# Machine-learning estimates

Q: What does ML-DFT-PBEsol give for the orthorhombic NiYbGe(011) surface in #62?
A: The E_surf is 1.27 J m⁻².

Task: estimate the ML-DFT-r2SCAN result for the (201) surface of LiMgCd3InO6 in C2.
Answer: E_surf 1.00 J m⁻²

Task: estimate the ML-DFT-r2SCAN result for the (1-12) surface of Al2Zn3Po2Se4 in P-1.
Answer: E_surf 0.30 J m⁻²

Task: estimate the ML-r²SCAN+rVV10 result for the orthorhombic Co3Mg2P(001) surface in #25.
Answer: E_surf 1.47 J m⁻²